BiSc0.75In0.25O3/Sr0.5Pb0.5SnO3, coherently strained to (001)-oriented SrHfO3
functional: an ML model of a dielectric-dependent hybrid + spin-orbit coupling
remark: this method failed a lab check
hole barrier from the first layer into the second: 0.33 eV

ScIn3 in contact with α-Ga2O3(0001)
functional: ML-r2SCAN with HSE06 band edges
remark: this method failed a lab check
electron barrier: 0.21 eV